Surrogate-model predictions

zinc blende ZnS, Se_i diffusion, neutral by surrogate DFT-r2SCAN => migration barrier 0.9 eV
TiO2 (P42/mnm), Mn migration by the interstitial mechanism, rutile, charge +4 by ML-predicted DFT-r2SCAN => migration barrier 1.29 eV